Machine-learning estimates, not calculations

1. ZrRh3(100) (Pm-3m)/CeO2(111) (Fm-3m) junction: surrogate r²SCAN+rVV10 (remark: this method failed a lab check: work of separation) separation work 2.3 J m-2
2. Sn(100) on top of MoO3(100): surrogate r²SCAN+rVV10 (remark: this method failed a lab check: a work of adhesion's change between two substrates) ideal work of separation (W_sep) 0.6 J m-2